Machine-learning estimates for possibly hypothetical materials (not calculations).

Ba4CuRh (space group R-3)
functional: ML-r²SCAN+rVV10
plasma frequency: 1.88 eV

Ca2Ge2Pt (space group P4/mbm)
functional: ML-r2SCAN meta-GGA
plasma frequency: 3.32 eV

C2GaHf4Nd (space group P-6m2)
functional: ML-r2SCAN meta-GGA
plasma frequency: 3.66 eV

BaO5PdSr2 (space group Immm)
functional: ML-r2SCAN meta-GGA
plasma frequency: 1.07 eV

Lu2Cr3Sb4Ru (space group Fd-3m)
functional: ML-r²SCAN, from the Fermi surface
mean plasma frequency: 2.48 eV

Pd3La2Au2 (space group C2/m)
functional: ML-r2SCAN meta-GGA
plasma frequency: 3.56 eV

La3Al12Zn6Fe2Co2 (space group Cm)
functional: ML-r2SCAN meta-GGA
plasma frequency: 2.02 eV

Hg3LaPt8 (space group I4/mmm)
functional: ML-r2SCAN meta-GGA
plasma frequency: 3.91 eV

AlMn2Ni5 (space group Fmmm)
functional: ML-r2SCAN meta-GGA
plasma frequency: 4.16 eV

Ca4Zn2Cu9Sb9 (space group P-4m2)
functional: ML-r2SCAN meta-GGA
plasma frequency: 3.85 eV

dichromium nitride (Cr2N) (space group I41/amd)
functional: ML-r2SCAN meta-GGA
plasma frequency: 2.66 eV

BCaNi3Pd (space group P6/mmm)
functional: ML-r2SCAN meta-GGA
plasma frequency: 3.58 eV

GdNi4In (space group F-43m)
functional: ML-r2SCAN meta-GGA
plasma frequency: 3.11 eV

BaYPdAu (space group I4/mcm)
functional: ML-r2SCAN meta-GGA
plasma frequency: 3.69 eV

CsF6Ni2 (space group Fd-3m)
functional: ML-r²SCAN+U
plasma frequency: 1.50 eV

HgNi2Zr2 (space group P4bm)
functional: ML-r2SCAN meta-GGA
plasma frequency: 3.41 eV